Surrogate-model predictions

compound; symmetry; case; functional; result
monoclinic HfO2; -; Si_Hf–Sc_Hf complex; estimated HSE06; binding energy (positive if they attract) (Sc_Hf(-1) + Si_Hf(-2) → Sc_Hf–Si_Hf(-3)) -0.19 eV
theta-Al2O3; C2/m; interstitial H next to interstitial K; estimated HSE06; binding energy (positive if they attract) (Fermi level at mid-gap) -0.35 eV
4H-SiC; -; S_Si–Ge_Si complex; ML-estimated HSE06; binding energy (positive if they attract) (Ge_Si(0) + S_Si(+2) → Ge_Si–S_Si(+2)) 0 eV
monoclinic Ga2O3; -; V_O–Te_O complex; ML-predicted HSE06; binding energy (positive if they attract) (Te_O(+4) + v_O(+2) → Te_O–v_O(+6)) -1.37 eV